Estimated by a model fitted to DFT

crystal  functional  remark  work of separation [J/m²]
tetragonal Sr<sub>4</sub>P<sub>2</sub>O(001)/rhombohedral NaTmS<sub>2</sub>(10-14) stack  ML-r2SCAN+rVV10  -  0.86
hexagonal Ti(10-10)/cubic perovskite RbCaF<sub>3</sub>(100) stack  ML-r2SCAN+rVV10  this method failed a lab check: work of separation  1.45
Pnma TcP3(100) on Fm-3m YN(100)  ML-r2SCAN+rVV10  -  1.03
hexagonal YSi<sub>2</sub>(11-20)/rosiaite-type PbSb<sub>2</sub>O<sub>6</sub>(10-11) stack  ML-r2SCAN+rVV10  this method failed a lab check: work of separation  1.78